All results below come from a machine-learned surrogate that estimates what the named method would give; none is a calculation or measurement. Some random noise has been added.

For the YB2/Si(001) heterointerface hosting the Ru_i defect (remark: an idealized interface), the minimum segregation energy (interface minus semiconductor interior, at the most favourable site) at the ML-r2SCAN level of theory is about -2.8 eV.
The ML-HSE06 result for the binding energy of the added interstitial of the Sb4V complex in silicon after capturing a single Ta interstitial (remark: all defects neutral) is about 1.33 eV.
The pair binding strength (energy by which the neutral pair lies below its separate neutral constituents) for one Li atom in an interstitial position and the Ca-on-Ga substitution side by side in zinc-blende GaSb, according to ML-HSE06, is 1.7 eV.
The dopant segregation energy (positive if the dopant prefers the semiconductor interior to every interface site) for the Cl interstitial at the interface of SiGe(001) with an overlayer of amorphous Ti0.6Zn0.4O1.6 (remark: an idealized interface; a learned potential made the glass), according to ML-r2SCAN, is -3.8 eV.
The short answer is that the ML-r2SCAN interfacial work of separation for the TiN(001)-on-TaN-ended ε-Fe2N-type Ta2N(11-21) interface carrying 6.9 atoms/nm² of O (remark: not checked against measurements) is 1.09 J/m2.
In the case of the Ru(0001)-on-Hf-ended HfB2(0001) (aluminium diboride structure) interface carrying an amount of C equivalent to 0.89 ML (remark: this method has passed no lab check, and failed one on pairs that react), the separation energy per unit area (after relaxation, impurity kept on the side that minimizes the energy) from ML-r2SCAN+rVV10 is about 4.1 J/m².
Applied to the V3Ge/SiGe(001) heterointerface hosting substitutional Bi (remark: an idealized interface), ML-r2SCAN gives the interfacial segregation energy (energy at the preferred interface site, taking the semiconductor interior as zero) as about -1.64 eV.
Note on a defect pair in SiGe with the Fe-on-Ge substitution next to one Se atom in place of a host Ge atom (remark: all defects neutral): binding energy with ML-HSE06 is 1.9 eV.
For Ge with Ni occupying one Ge site sitting right next to Hf at an interstitial site, the pair stabilization energy (energy saved by combining two neutral defects into a neutral complex) expected from ML-HSE06 is about 2.3 eV.
